* FrKBr2 in R-3m: ML-r2SCAN+rVV10 conduction-band effective mass 0.36 m_e
* Zn2FePO6 in R3: ML-r2SCAN+U conduction-band effective mass 18.0 m_e
* IF in P2₁2₁2₁: ML-r2SCAN+rVV10 conduction-band effective mass 1.96 m_e
* CuB₂₄N₂₄ in P-31m: ML-DFT-r2SCAN conduction-band effective mass 2.33 m_e
* K6Hf3Ga2F24 in P-6: ML-DFT-r2SCAN conduction-band effective mass 1.16 m_e
* Ca2HgI6 in P-31m: ML-r2SCAN+rVV10 conduction-band effective mass 0.49 m_e
* Ba₂CdFe₆O₁₂ in Pmmn: ML-r2SCAN+U conduction-band effective mass 9.7 m_e
* Ta₂NbGa₃O₁₂ in Cmmm: ML-DFT-r2SCAN conduction-band effective mass 1.04 m_e